# Estimates from a network trained on simulations for known or invented materials

[ML-DFT-r2SCAN] Ti8CN2 (space group C2/m): Drude plasma frequency = 2.23 eV
[ML-DFT-r2SCAN] Pd7Ta2Bi (space group I4/mmm): Drude plasma frequency = 3.47 eV
[ML-DFT-r2SCAN] HfMn4In (space group F-43m): Drude plasma frequency = 1.97 eV
[ML-DFT-r2SCAN] ThAgGa3 (space group Cmcm): Drude plasma frequency = 3.57 eV
[ML-DFT-r2SCAN] La2MgCSb (space group P4/mmm): Drude plasma frequency = 3.42 eV
[ML-DFT-r2SCAN] LaIr2SnGe (space group P4/nmm): Drude plasma frequency = 3.72 eV
[ML-r2SCAN+rVV10] YbMg2Sb2 (space group P-3m1): Drude plasma frequency = 0.76 eV
[ML-DFT-r2SCAN] Rh4V3Ge (space group P4/mmm): Drude plasma frequency = 3.44 eV
[ML-DFT-r2SCAN] La3Pt7Sb4 (space group C2/m): Drude plasma frequency = 2.79 eV
[ML-DFT-r2SCAN] hafnium monosilicide (HfSi) (space group Pnma): Drude plasma frequency = 2.91 eV
[ML-DFT-r2SCAN] CaY3Cr2Si8Pt6 (space group P-1): Drude plasma frequency = 2.20 eV
[ML-DFT-r2SCAN] YbCd3O4 (space group Cmmm): Drude plasma frequency = 1.88 eV
[ML-DFT-r2SCAN] Hf9Mg3Ta12Zn8In4 (space group Cmm2): Drude plasma frequency = 2.69 eV
[ML-DFT-r2SCAN] ScVB3 (space group P-42c): Drude plasma frequency = 3.49 eV
[ML-DFT-r2SCAN] Sr2Pt4CuAs3 (space group P-4m2): Drude plasma frequency = 4.08 eV
[ML-r2SCAN+rVV10, from the Fermi surface] YTi7V6SnN14 (space group I-42m): average Drude plasma frequency = 2.39 eV
[ML-DFT-r2SCAN] Sr19Ca2Ga10Co3 (space group P-3m1): Drude plasma frequency = 1.43 eV
[ML-DFT-r2SCAN] Y2Mg5Zr4Ge (space group C2/c): Drude plasma frequency = 1.90 eV
[ML-r2SCAN+rVV10] CaInAs (space group Pnma): Drude plasma frequency = 1.23 eV
[ML-DFT-r2SCAN] Ba30Al3In10Te2 (space group Pmma): Drude plasma frequency = 0.92 eV
[ML-DFT-r2SCAN] PdSn5Sb4 (space group I4/mmm): Drude plasma frequency = 7.03 eV
[ML-r2SCAN, from the Fermi surface] Li4Nb6Fe2Tc5W3 (space group R3m): average Drude plasma frequency = 2.74 eV
[ML-DFT-r2SCAN] FrNa8I (space group P3m1): r2SCAN plasma frequency = 3.85 eV
[ML-DFT-r2SCAN] LaRh2B2C (space group I4/mmm): Drude plasma frequency = 4.53 eV